Surrogate-model predictions

Within ML-r2SCAN+rVV10, Fd-3m LaRu2(100) on Fd-3m NdMg2(100) is found to have a work of separation of 2.93 J m-2.

Within ML-r2SCAN+rVV10, Mg (0001) on top of W2C (111) (remark: this method has passed no lab check, and failed one on pairs that react) is found to have a work of separation of 2.48 J m-2.

Within ML-r2SCAN+rVV10, a MgAg (110) [Pm-3m]/W (110) [Im-3m] junction is found to have a work of separation of 3.12 J m-2.

Au (001) on top of Li2CO3 (001) was studied in ML-r2SCAN+rVV10 (remark: this method failed a lab check: a work of adhesion's change between two substrates), where its work of separation equals 0.45 J m-2.